Crystal; Symmetry; Functional; Absorptive part of the interband relative permittivity at 1 eV
tetragonal HfNbGe2P2; P4mm; ML-r2SCAN meta-GGA; 17.1
Sr6CuSb2; P-62m; ML-r2SCAN meta-GGA; 19.3
orthorhombic Sc3ZnGa2Co3Ru3; Imm2; ML-r2SCAN meta-GGA; 39.1
La2Zn6H3; Pm; ML-r2SCAN meta-GGA; 30.8
tetragonal Sc2Ag; I4/mmm; ML-r2SCAN meta-GGA; 26.0
hexagonal Ni3InGe2; P6/mmm; ML-r2SCAN meta-GGA; 32.4
orthorhombic SrFeSi5Ni4; Amm2; ML-r2SCAN meta-GGA; 28.7
Zn4AuGa3; P4/mmm; ML-r2SCAN meta-GGA; 61
trigonal V4CrRu; P3m1; ML-r2SCAN meta-GGA; 46.2
tetragonal Hf2VBiN; P4/mmm; ML-r2SCAN meta-GGA; 29.2
rhombohedral CaBi5In; R-3m; ML-r2SCAN meta-GGA; 65
TaAl2Si; I4/mmm; ML-r2SCAN meta-GGA; 19.7
monoclinic Sc2CrC3; C2/m; ML-r2SCAN meta-GGA; 26.1
tetragonal Pt9Mg2Sb; P4/mmm; ML-r2SCAN meta-GGA; 36.0
cubic CrAg4Pd; F-43m; ML-r2SCAN meta-GGA; 41.0
orthorhombic CaAuZn; Pnma; ML-r2SCAN meta-GGA; 25.6
SrV2P2N; P42/m; ML-r2SCAN meta-GGA; 16.4
orthorhombic Mg4AsCNa; Cmcm; ML-r2SCAN meta-GGA; 9.1
tetragonal Ni6AlAs; P4/mmm; ML-r2SCAN meta-GGA; 65
tetragonal YIr2Al2; P4/nmm; ML-r2SCAN meta-GGA; 29.5
cubic Ti3Ga; Pm-3n; ML-r2SCAN meta-GGA; 45.2
orthorhombic Zn2Ga3Mg; Cmmm; ML-r2SCAN meta-GGA; 41.6
cubic Rb3Pd4F12; Im-3m; ML-r2SCAN meta-GGA; 0.71
tetragonal Ni2RuFe3; P4/mmm; ML-r2SCAN meta-GGA; 50.4